Predictions of a model fitted to DFT for known or invented materials (not first-principles results).

We ran ML-r2SCAN on MgZn<sub>2</sub>As<sub>2</sub> (I4/mmm, tetragonal) and found that its estimated E<sub>gap</sub> is 0.27 eV.